Q: What does ML-r²SCAN+rVV10 with HSE06 band edges give for a RbO(001)/Y3Al5O12(110) heterostructure?
A: The valence band discontinuity ΔE_v (positive if higher in RbO) is 2.30 eV.